These calculated values have been blurred a little, so none is exact

[approximate hybrid DFT (HSE06)] HfO₂ (hafnium(IV) oxide) (space group Pca2₁), F_O–N_O pair: transition level above valence band (+4/+2) = 1.36 eV